{"compound": "HfZr3InN2", "space_group": "No. 63", "system": "(131)-oriented surface", "method": "ML-r2SCAN", "work function [eV]": 3.51}
{"compound": "Sc4HfAl3", "space_group": "P4/mmm", "system": "(001) surface", "method": "ML-r2SCAN", "work function [eV]": 3.66}
{"compound": "Sr6Pt2N", "space_group": "P21/c", "system": "(100) surface", "method": "ML-r2SCAN", "work function [eV]": 2.59}
{"compound": "Mg2AlSi", "space_group": "No. 11", "system": "(10-1)-oriented surface", "method": "ML-r2SCAN", "work function [eV]": 3.48}
{"compound": "Pd3IrTe8", "space_group": "No. 12", "system": "(001)-oriented surface", "method": "ML-r2SCAN", "work function [eV]": 4.93}
{"compound": "VCrAs4", "space_group": "No. 8", "system": "(021)-oriented surface", "method": "ML-r2SCAN", "work function [eV]": 4.88}
{"compound": "DyFeSn", "space_group": "Pnma", "system": "(100) surface", "method": "ML-r2SCAN", "work function [eV]": 2.65}
{"compound": "LaScGe2", "space_group": "No. 62", "system": "(100)-oriented surface", "method": "ML-r2SCAN", "work function [eV]": 2.92}
{"compound": "Hf3Pt2", "space_group": "No. 127", "system": "(100)-oriented surface", "method": "ML-r2SCAN", "work function [eV]": 3.96}
{"compound": "Na3Mn2CrSe6", "space_group": "C2/m", "system": "(001) surface", "method": "ML-r2SCAN", "work function [eV]": 2.90}
{"compound": "Sc4SnS2", "space_group": "No. 72", "system": "(211)-oriented surface", "method": "ML-r2SCAN", "work function [eV]": 3.37}
{"compound": "FePd9Au2", "space_group": "No. 123", "system": "(110)-oriented surface", "method": "ML-r2SCAN", "work function [eV]": 4.90}
{"compound": "MnAg", "space_group": "No. 221", "system": "(221)-oriented surface", "method": "ML-r2SCAN", "work function [eV]": 4.03}
{"compound": "Ti2Si", "space_group": "No. 62", "system": "(210)-oriented surface", "method": "ML-r2SCAN", "work function [eV]": 4.23}
{"compound": "TlCu5SbTe6", "space_group": "No. 121", "system": "(001)-oriented surface", "method": "ML-r2SCAN", "work function [eV]": 4.75}
{"compound": "FeNiAl2", "space_group": "P4/mmm", "system": "(201) surface", "method": "ML-r2SCAN", "work function [eV]": 4.51}
{"compound": "Cu4MnIn2Al", "space_group": "No. 123", "system": "(112)-oriented surface", "method": "ML-r2SCAN", "work function [eV]": 4.50}
{"compound": "NiAgSb", "space_group": "P4/nmm", "system": "(111) surface", "method": "ML-r2SCAN", "work function [eV]": 4.54}
{"compound": "Ir7WN16", "space_group": "P1", "system": "(010) surface", "method": "ML-r2SCAN", "work function [eV]": 4.86}
{"compound": "ZrPdMg", "space_group": "No. 55", "system": "(041)-oriented surface", "method": "ML-PBEsol", "work function [eV]": 3.88}
{"compound": "TmCo2As2C", "space_group": "No. 139", "system": "(101)-oriented surface", "method": "ML-r2SCAN", "work function [eV]": 4.41}
{"compound": "Ge5S2", "space_group": "No. 15", "system": "(20-1)-oriented surface", "method": "ML-r2SCAN", "work function [eV]": 4.77}
{"compound": "Ir7Ni", "space_group": "No. 225", "system": "(110)-oriented surface", "method": "ML-r2SCAN", "work function [eV]": 5.03}
{"compound": "ScZr2O2", "space_group": "P-3m1", "system": "(0001) surface", "method": "ML-r2SCAN", "work function [eV]": 3.82}